{"compound": "amorphous C44Ti30La26 oxide", "method": "ML-r2SCAN with HSE06's shift", "remark": "a learned potential made the glass; this method failed a lab check", "estimated Tauc gap [eV]": 4.30}
{"compound": "AlInAg₂O₄", "space_group": "No. 164", "method": "ML-r²SCAN", "formation energy [eV/atom]": -1.58}
{"compound": "orthorhombic TaBiO₄", "method": "ML-r²SCAN", "electronic permittivity by r2SCAN": 5.31}
{"compound": "Au₃W₃Rh₃Pt₈Zr₆", "space_group": "No. 111", "method": "ML-r²SCAN", "plasma frequency [eV]": 3.15}
{"compound": "RbBaYCl6", "space_group": "P-31c", "method": "ML-r2SCAN+rVV10", "shear modulus [GPa]": 5.9}
{"compound": "(100) Rh₃Te₄ surface", "space_group": "No. 12", "method": "ML-RPBE", "surface energy [J/m2]": 0.25}
{"compound": "a-La₀.₈Hf₀.₂O₁.₆/MoTe₂ monolayer stack", "method": "ML-r2SCAN with hybrid band edges", "remark": "a learned potential made the glass; this method failed a lab check", "electron barrier [eV]": 3.12}
{"compound": "cubic ZnSe₂(100)/CsCl-type TlCl(110), fit 3", "method": "ML-r2SCAN+rVV10 with HSE06 band edges", "valence offset (film less substrate) [eV]": 0.91}
{"compound": "PtCoO₂/O-terminated diamond(001)", "method": "ML-r²SCAN", "interface energy [J/m²]": -2.85}
{"compound": "amorphous Hf84Zr12Al4 oxynitride with 50% N", "method": "ML-r2SCAN+rVV10", "remark": "a learned potential made the glass", "formation energy [eV/atom]": -2.67}
{"compound": "Hg in Mo at 850 K", "method": "ML-r²SCAN", "free energy of segregation to grain boundaries [eV]": -1.24}
{"compound": "FTe2", "space_group": "P-1", "system": "(010) surface, from the bulk band edges", "method": "ML-HSE", "ionization potential [eV]": 5.29}
{"compound": "AlLaSr₂Ge₂O₉", "space_group": "No. 156", "method": "ML-r²SCAN", "shear modulus [GPa]": 118}
{"compound": "Co₀.₇₆Ti₀.₁₈B₀.₀₆ glass", "method": "ML-r²SCAN", "remark": "a learned potential made the glass", "formation energy [eV/atom]": -0.04}
{"compound": "Cd2Ge2Sb3As", "space_group": "C2", "system": "(100) surface", "method": "ML-r²SCAN", "surface energy [J/m2]": 0.49}
{"compound": "Y₆Ge₂O", "space_group": "No. 225", "method": "ML-r²SCAN", "estimated band gap [eV]": 0.00}
{"compound": "Zr4Ta16In4Cu9Re3", "space_group": "P-43m", "method": "ML-r2SCAN+rVV10", "formation energy [eV/atom]": -0.05}
{"compound": "AlCo₆La₁₂", "space_group": "No. 204", "method": "ML-r²SCAN", "shear modulus [GPa]": 14.2}
{"compound": "monolayer PtS2 on Ti3C2Cl2", "method": "ML-r2SCAN+rVV10", "unrelaxed work of separation [J/m²]": 0.23}
{"compound": "Ti₂Pd₃/β-Ga₂O₃(100)", "method": "ML-r²SCAN", "interface energy [J/m²]": -1.73}
{"compound": "(110) CaSb₂FeS₅ surface", "space_group": "No. 140", "method": "ML-RPBE", "adsorption energy of H by RPBE [eV]": 0.15}
{"compound": "AlIrMn₂", "space_group": "No. 31", "method": "ML-r²SCAN", "plasma frequency [eV]": 2.61}
{"compound": "CrTiGe", "space_group": "No. 62", "method": "ML-r²SCAN", "resistivity at 300 K [μΩ cm]": 62}
{"compound": "crystalline MoW gate electrode on a-ZrO₂", "method": "ML-r²SCAN", "remark": "a learned potential made the glass", "unrelaxed work of separation [J/m²]": 2.82}